Machine-learning estimates, not calculations

{"formula": "hexagonal molybdenum monocarbide (10-10)/tetragonal Zr₂Ni(101) interface", "xc": "estimated r2SCAN+rVV10", "work of separation (WoS) [J m-2]": 4.69}
{"formula": "hexagonal ruthenium(10-11)/orthorhombic dimolybdenum carbide (010) interface", "xc": "estimated r2SCAN+rVV10", "work of separation (WoS) [J m-2]": 5.12}
{"formula": "hexagonal Nb₃S₄(11-20)/L12 trinickel silicide (100) interface", "xc": "estimated r2SCAN+rVV10", "work of separation (WoS) [J m-2]": 2.38}
{"formula": "cubic titanium nitride (100)/B2 ErMg(100) interface", "xc": "estimated r2SCAN+rVV10", "work of separation (WoS) [J m-2]": 2.03}
{"formula": "R-3c LaAlO3(01-12) on P-421m BaSe3(001)", "xc": "estimated r2SCAN+rVV10", "work of separation (WoS) [J m-2]": 0.9}
{"formula": "hexagonal YGa₂(10-11)/hexagonal molybdenum mononitride (10-11) interface", "xc": "estimated r2SCAN+rVV10", "work of separation (WoS) [J m-2]": 3.11}
{"formula": "Cmcm HfTe5(010) on F-43m AlP(111)B", "xc": "estimated r2SCAN+rVV10", "remark": "this method failed a lab check: work of separation", "work of separation (WoS) [J m-2]": 0.24}
{"formula": "yttrium tantalate (−111) (M′-fergusonite structure)–scandium(0001) interface", "xc": "estimated r2SCAN+rVV10", "remark": "this method failed a lab check: a work of adhesion's change between two substrates", "interfacial cleavage energy [J m-2]": 2.15}
{"formula": "Fm-3m Ir(110) on Pnma SnSe(100)", "xc": "estimated r2SCAN+rVV10", "remark": "this method failed a lab check: work of separation", "work of separation (WoS) [J m-2]": 2.35}
{"formula": "cubic hafnium dodecaboride (111)/hexagonal Nb₂AlC(0001) interface", "xc": "estimated r2SCAN+rVV10", "work of separation (WoS) [J m-2]": 7.97}
{"formula": "tetragonal copper dialuminide (101)/cubic yttrium antimonide (100) interface", "xc": "estimated r2SCAN+rVV10", "work of separation (WoS) [J m-2]": 1.22}
{"formula": "tetragonal zirconium silicon sulfide (001)/fcc rhodium(111) interface", "xc": "estimated r2SCAN+rVV10", "work of separation (WoS) [J m-2]": 2.13}